Properties predicted by machine learning.

formula; functional; remark; W_sep [J m⁻²]
Ag(111)/TiAl-terminated Ti3AlC(001) stack; ML-r²SCAN+rVV10; this method failed a lab check; 2.3
Cd(0001)/Mo-terminated Mo3Si(110) stack; ML-r²SCAN+rVV10; this method failed a lab check; 2.6
Pt(111)/ZrO2-terminated BaZrO3(001) stack; ML-r²SCAN+rVV10; this method failed a lab check; 1.4
CuZn(110) on La-ended La2SiO5(010) (X1 oxyorthosilicate structure); ML-r²SCAN+rVV10; this method failed a lab check; 0.8
Ni(111) on MoSi-ended Mo3Si(001) (A15 structure); ML-r²SCAN+rVV10; this method failed a lab check; 4.3
La(111)/Sb2O3(100) stack; ML-r²SCAN+rVV10; this method failed a lab check; 1.2
TiN(001)/Li3PO4(010) stack; ML-r²SCAN+rVV10; this method failed a lab check; 0.6
CuZn(110)/SrF2(111) stack; ML-r²SCAN+rVV10; this method failed a lab check; 0.4
Pb(111)/MoN-terminated MoN(11−20) stack; ML-r²SCAN+rVV10; this method failed a lab check; 1.7
Nb(110)/Ta2O5(111) stack; ML-r²SCAN+rVV10; this method failed a lab check; 2.2
V(110)/LaGaO3(010) stack; ML-r²SCAN+rVV10; this method failed a lab check; 3.7
Co(0001)/Ti-terminated Ti2GaC(0001) stack; ML-r²SCAN+rVV10; this method failed a lab check; 5.1
Cd(0001)/TiB(101) stack; ML-r²SCAN+rVV10; this method failed a lab check; 2.0
Pt3Sn(111)/Na2O(110) stack; ML-r²SCAN+rVV10; this method failed a lab check; 1.3
Pd(111)/TaN-terminated tungsten carbide-structured TaN(10−11) stack; ML-r²SCAN+rVV10; this method failed a lab check; 3.8
Na(110)/MgTiO3(10−14) stack; ML-r²SCAN+rVV10; this method failed a lab check; 0.7
TiN(001)/W2B(101) stack; ML-r²SCAN+rVV10; this method failed a lab check; 3.0
CuPd(110)/Ti2N(101) stack; ML-r²SCAN+rVV10; this method failed a lab check; 3.4
AgMg(110) on V2C(111) (ζ-Fe2N structure); ML-r²SCAN+rVV10; this method failed a lab check; 2.3
Rh(001)/B-terminated Mo2B(001) stack; ML-r²SCAN+rVV10; this method failed a lab check; 5.4
Mo(110)/NbC(110) stack; ML-r²SCAN+rVV10; this method failed a lab check; 5.1
Al(001)/Sc2Si2O7(110) stack; ML-r²SCAN+rVV10; this method failed a lab check; 0.7
Au(111) on ScPO4(100) (zircon structure); ML-r²SCAN+rVV10; this method failed a lab check; 0.5
Al(111)/W2B(101) stack; ML-r²SCAN+rVV10; this method failed a lab check; 3.9